Estimates, from a fitted model

compound | ML-estimated band gap [electron volts]
K2Pt0.2Pd0.8Br6 [Fm-3m, No. 225]: 1.54
V0.9Nb0.1O3: 2.03
HgS0.95Mg0.05 [F-43m, No. 216]: 0.97
Ge0.05Ba0.95S: 3.39
PbIn5.81Si0.19Te10: 0.95
EuSc4MnSe8: 1.30
AsKSe3Sr: 1.96
NaTbSe4: 1.62
N0.9O0.1H3: 6.82
aluminum monoxide (AlO): 3.61
Ca7H12F2: 3.82
Sr0.3Eu0.7Te: 2.14
Al2Ba0.61Ca0.39O4: 6.61
Ho0.7Dy2.3Al0.5SiS7: 2.56
K2DyCu3Te4: 1.18
Cs2Ga1.9Sb0.1Se5 [C2/c, No. 15]: 2.02
GdFe2Bi0.94Y0.06O6: 1.96
K4SnS4: 2.87
Na2H4PdS2O10: 2.64
Ca2ZrSnO6: 4.44
K3SClO4: 6.81
Bi3TeAlO9: 3.01
BaCe2ZnSe5: 2.06
Fe16IrS15: 0.47